None of the values below was calculated or measured; each is a machine-learned estimate of what the named method would yield. Some random noise has been added.

The predicted binding energy of the complex for neutral pair from neutral constituents (positive = bound) for Al on Hf's site next to B on Hf's site in HfO2 (Pca21), using estimated HSE06, is 1.19 eV.
For a single W adatom immediately neighbouring the C adatom in 1L-WS2 (remark: all defects neutral), the pair binding energy at the estimated HSE06 level of theory is 0.6 eV.
For the binding energy Eb for neutral pair from neutral constituents (positive = bound) for a defect pair of Mg on a lattice site and a Co interstitial in Ge, the estimated HSE06 value is 1.3 eV.
This section concerns the V_O–Mg_Y center in cubic Y2O3, whose binding energy for neutral defects (positive = bound) in estimated HSE06 is 4.4 eV.
Estimated r2SCAN | K(110) on WSi2(001) with Cr at a dose of 8.9e14 cm^-2 trapped beneath the film (remark: not checked against measurements) | film-substrate work of separation (including relaxation, with the impurity remaining on the surface where it is more stable) | about 0.7 J m-2
